Surrogate-model predictions for known or invented materials (not first-principles results).

ML-r²SCAN run on Ca₂NiIr (space group #11) finished: ΔH_f = -0.26 eV per atom